Learned estimates of DFT results (not calculations):

Task: estimate the ML-r²SCAN result for monoclinic Li4HfTiO6 (C2/c).
Answer: frequency of the strongest IR mode 241 cm-1

Task: estimate the ML-r²SCAN result for rhombohedral La2Mg (R-3m).
Answer: reflectivity for light of wavelength 633 nm 67.3 %

Q: What does ML-r2SCAN+rVV10 and r2SCAN give for monoclinic Sr2Zr3Ag6PbS12 (Cm)?
A: The total intensity of the IR-active modes is 9876 km/mol.

Task: estimate the ML-r²SCAN result for trigonal Ba5Dy5ZnW (P3m1).
Answer: energy width ΔE of the hyperbolic window 0.000 eV